Estimated by a model fitted to DFT

ML-r²SCAN+rVV10 gives an orthorhombic ZrGe$_{2}$(010)/cubic TiN(100) stack a W$_{sep}$ of 1.72 J/m^2.